Task: estimate the ML-r2SCAN+rVV10 result for As and Mg on each other's sites in La2MgNi4As3 [P-4m2] (charge: 0).
Answer: energy to exchange two nearby atoms 1.08 eV

Q: What does ML-r2SCAN+rVV10 with HSE06 band edges give for a MoP(0001)/SiO2(100) (I-42d) Schottky contact, lattice match 2 (remark: this method failed a lab check)?
A: The electron barrier is 3.19 eV.